| crystal | theory | remark | result |
|---|---|---|---|
| amorphous As31Ga11Ge8S36Se14 | ML-r2SCAN+D3 | a learned potential made the glass | estimated gap without tail states 1.73 eV |
| a-Sc0.55Si0.45OxNy (N/(N+O) = 0.22) | ML-r²SCAN | a learned potential made the glass | estimated gap with tail states 3.29 eV |
| amorphous Al54Si27Mg15Ti4 oxide | ML-HSE06 | a learned potential made the glass | estimated gap with tail states 4.76 eV |
| a-Ta0.55Si0.29Sc0.16O2.195 | ML-HSE06 | a learned potential made the glass | estimated gap with tail states 4.91 eV |
| a-La0.49Al0.46Si0.05O1.525 | ML-r²SCAN | a learned potential made the glass | estimated gap with tail states 4.12 eV |
| amorphous Si64Ta36 oxynitride with 11% N | ML-HSE06 | a learned potential made the glass | estimated gap with tail states 3.96 eV |
| a-As13Te87 | ML-r2SCAN+D3 | a learned potential made the glass | estimated gap without tail states 0.85 eV |
| amorphous Si50Mg35Sc10Y5 oxide | ML-r²SCAN | a learned potential made the glass | estimated gap with tail states 4.41 eV |
| amorphous Ti72Ta16Si12 oxide | ML-HSE06 | a learned potential made the glass | estimated gap with tail states 4.00 eV |
| a-Si0.77Al0.19Ta0.04O1.925 | ML-r²SCAN | a learned potential made the glass | estimated gap with tail states 4.46 eV |
| a-Ga7Ge13S69Sb11 | ML-r2SCAN+D3 | a learned potential made the glass | estimated gap without tail states 2.00 eV |
| a-Si0.77Y0.12Ta0.11OxNy (N/(N+O) = 0.39) | ML-HSE06 | a learned potential made the glass | estimated gap with tail states 3.69 eV |
| a-Si0.42Sr0.4Ta0.18OxNy (N/(N+O) = 0.4) | ML-HSE06 | a learned potential made the glass | estimated gap with tail states 3.72 eV |
| amorphous Si69Y31 oxynitride with 27% N | ML-HSE06 | a learned potential made the glass | estimated gap with tail states 4.63 eV |
| a-Si0.44La0.3Sc0.26O1.72 | ML-HSE06 | a learned potential made the glass | estimated gap with tail states 5.68 eV |
| a-As43Ga27S16Se14 | ML-r2SCAN+D3 | a learned potential made the glass | estimated gap without tail states 1.69 eV |
| amorphous Si86Al10Ti4 oxide | ML-r²SCAN | a learned potential made the glass | estimated gap with tail states 3.78 eV |
| a-Si0.51Ti0.39Al0.1O1.95 | ML-HSE06 | a learned potential made the glass | estimated gap with tail states 4.46 eV |
| amorphous Ga25Te75 | ML-HSE06 | a learned potential made the glass | estimated gap without tail states 1.34 eV |
| amorphous Sc53Sb47 oxynitride with 22% N | ML-r²SCAN | a learned potential made the glass | estimated gap with tail states 2.46 eV |
| a-Ge17S61Si22 | ML-r2SCAN+D3 | a learned potential made the glass | estimated gap without tail states 2.48 eV |
| a-Si0.97Al0.03OxNy (N/(N+O) = 0.06) | ML-HSE06 | a learned potential made the glass | estimated gap with tail states 5.51 eV |
| amorphous S65Al22Y13 oxynitride with 35% N | ML-HSE06 | a learned potential made the glass | estimated gap with tail states 4.22 eV |
| a-Ge0.79Sc0.21OxNy (N/(N+O) = 0.26) | ML-r²SCAN | a learned potential made the glass | estimated gap with tail states 2.85 eV |